ML estimates for possibly hypothetical materials

Compound & Symmetry & Method & Predicted electronic band gap [eV] \\
\hline
titanium vanadium antimonide (TiV2Sb) & No. 131 & ML-hybrid DFT (HSE06) & 0.00 \\